Provenance: each value below was estimated by a machine-learned model emulating the named method, and none was calculated or measured. Some random noise has been added.

Estimated HSE06 | the Cu interstitial attached to a cluster of four Al substituted next to a vacancy in diamond-cubic Ge (Fd-3m) (remark: all defects neutral) | stepwise interstitial binding energy | about 1.71 eV
At the estimated r2SCAN+rVV10 level, the impurity-modified work of separation for ZrSiO₄ (101) coated with Ni (111), with a sheet density of 3.4e14 F atoms per cm² at the boundary (remark: this method failed a lab check: a work of adhesion's change between two substrates) is about 1.05 J/m².
For reference, the estimated r²SCAN dopant segregation energy (best interface site relative to the semiconductor interior, negative if the interface is preferred) for a single N interstitial at the boundary between Si (111) and a film of Cu (remark: an idealized interface) is -1.55 eV.
The estimated HSE06 result for the binding energy of the complex (energy released on pairing) for neutral pair from neutral constituents of a complex of a Cu interstitial defect and substitutional vanadium on the Ge site in zincblende SiGe (ordered arrangement of the alloy atoms) is 1.9 eV.
Entry for Se on C's site next to interstitial Nb in C (Fd-3m): estimated HSE06 E_b (positive = bound) for neutral pair from neutral constituents = 1.66 eV.
The association energy (positive if bound) for neutral defects for the Mg(Si)–Y(Si) pair in diamond cubic elemental silicon (Fd-3m), according to estimated HSE06, is 2.31 eV.
The interfacial work of separation for the W (110)/TiC (001) junction incorporating Cl at 2/3 monolayer coverage (remark: not checked against measurements), according to estimated r²SCAN, is 0.3 J/m².
Applied to an extra B atom between lattice sites at an interface site in the Hf₂Au/SiGe (110) stack (remark: an idealized interface), estimated r²SCAN gives the dopant segregation energy as -4.3 eV.
